ML estimates for possibly hypothetical materials (not first-principles results).

a-La0.6B0.4O1.5 gate dielectric on GaN by ML-r²SCAN with hybrid band edges (remark: a learned potential made the glass; this method failed a lab check) -> conduction-band offset ΔE_c (La0.6B0.4O1.5 relative to GaN) 2.39 eV
interface of MgSTe (25% Te) with Al0.8125Ga0.1875As0.0625Sb0.9375 grown on GaSb(001) by ML-HSE06 + SOC (remark: this method failed a lab check) -> conduction-band edge of Al0.8125Ga0.1875As0.0625Sb0.9375 above that of MgS0.75Te0.25 0.25 eV
Tm3GaO6 (Cmc21, No. 36) by ML-r²SCANh -> high-frequency dielectric constant ε_∞ 3.71
CuPd2PtO6 (Cmmm, No. 65) by ML-r2SCAN -> Drude plasma frequency 1.64 eV
amorphous Se80Sb11Al9 by ML-r²SCAN+rVV10 (remark: a learned potential made the glass) -> modulus of elasticity 16.7 GPa
amorphous SiO2/HfO2 stack with an oxide layer whose cations are 75% molybdenum and 25% technetium by ML-r2SCAN (remark: a learned potential made the glass; this method failed a lab check; the HfO2 is largely crystalline) -> threshold voltage shift ΔV_th -0.226 V
Pa-3 PdSb2(110) on P63/m LaBr3(10-10) by ML-r²SCAN+rVV10 with HSE06 band edges (remark: this method failed a lab check) -> n-type Schottky barrier 1.49 eV
(111)-oriented LiMgPdAl surface (F-43m, No. 216) by ML-RPBE -> sulfur adsorption energy calculated with the RPBE functional -1.78 eV
olivine-type Mg2GeS4, Zn_Ge by an ML model of the study of a defect (r²SCAN, against HSE06's band edges, with one trapped carrier's self-interaction removed) (remark: further charges may be stable) -> energy of formation of the defect with the Fermi energy at the gap centre, in the growth limit that favours it 1.42 eV
Ti4Mn3Ge2O15 (P21/c, No. 14), Vac_Ti, under the most favorable growth conditions for the defect by ML-r²SCAN with HSE06 band edges (remark: further charges may be stable) -> defect formation enthalpy with the Fermi energy at midgap 1.79 eV
amorphous Si0.86Sr0.14O1.54N0.21 by an ML model of a learned potential -> ρ_mass 2.67 g/cm3
NiPd6Zn12 (R-3, No. 148) by ML-r2SCAN -> Drude plasma frequency 5.39 eV
amorphous Ta2O5-SnO2-SiO2 (molar ratio 26.6:44.3:29.1) by ML-r²SCAN+rVV10 (remark: a learned potential made the glass) -> modulus of elasticity 90 GPa
interface of Al0.5625Ga0.4375As0.1875Sb0.8125 with GaSb grown on In0.875Al0.125As(001) by ML-HSE06 + SOC (remark: this method failed a lab check) -> conduction-band edge of GaSb above that of Al0.5625Ga0.4375As0.1875Sb0.8125 -0.28 eV
Ti2MoCo (Fm-3m) by ML-r2SCAN -> predicted energy band gap 0.00 eV
fcc Al(100) on a tetragonal PrOBr(001) substrate by ML-r²SCAN+rVV10 with HSE06 band edges (remark: this method failed a lab check; 4f levels left out) -> n-type Schottky barrier 1.88 eV
amorphous SiO2/HfO2 stack with an oxide layer whose cations are 75% lithium and 25% magnesium by ML-r2SCAN (remark: a learned potential made the glass; this method failed a lab check; the HfO2 is largely crystalline) -> threshold voltage shift ΔV_th -0.750 V
Sc4PSi7 (P-1, No. 2), pair of P_Si and Si_P antisite defects, charge: 0 by ML-r2SCAN -> close anti-site pair energy 0.12 eV
CaMg30BeO32 (P4/mmm) by ML-r2SCAN -> effective mass of electrons 0.38 m_e
IrO2(101)/AgMg(110) interface by ML-r²SCAN+rVV10 (remark: this method failed a lab check) -> work of separation W_sep 2.86 J m-2
(11-20)-oriented Rb4CdCl6 surface (R-3c, No. 167) by ML-r²SCAN+U+rVV10 -> ionization potential (IP) 6.19 eV
Pt(111) on GeO2(110) (rutile structure) by ML-r²SCAN+rVV10 with HSE06 band edges -> n-type Schottky barrier 0.97 eV
La4Mg9CuAgRh3 (R3m) by ML-r2SCAN -> shear modulus G 22.3 GPa
interface of HgZnSe (18.75% Hg) with GaAsSb (25% Sb) grown on In0.6875Al0.3125P(001) by ML-HSE06 + SOC (remark: this method failed a lab check) -> valence-band edge of Hg0.1875Zn0.8125Se above that of GaAs0.75Sb0.25 -0.93 eV